Estimates, from a fitted model

For each compound: ML-estimated bandgap [electronvolts]; ML-estimated Debye temperature [kelvins]
Zr₀.₇₅Hf₀.₂₅Se₂ = 1.00 211
SmKGe₇Se₃S₇ = 1.70 228
In₀.₈Al₀.₂As = 0.84 261
Bi₂TlSbS₆ = 1.23 178
Ni₅Te₅O₁₈ = 2.79 464
YbPr₀.₈Nd₀.₂Se₃ = 1.33 222
IrLaO₄ = 0.05 370
AgTaS₂O₇ = 3.62 307